- BiRh(SeO3)3 (space group P212121): ML-r2SCAN shifted to the HSE06 gap + SOC refractive index along the c axis at 589 nm 2.16
- Mg₂PuO₄ (space group No. 55): ML-r2SCAN electron effective mass mn* (density of states) 10.7 m₀
- BeCo₂O₄ (space group No. 141): ML-r2SCAN+U and HSE06 electronic zero-frequency reflectivity R(0) 0.148
- Mg₃Au₂Zn (space group No. 174): ML-r2SCAN −ε′/ε″ (633 nm) 1.83